Estimated by a model fitted to DFT

[ML-predicted r2SCAN+rVV10] Bi(01-15)/SrAgP(0001) junction (remark: this method failed a lab check: work of separation): work of separation = 1.14 J/m²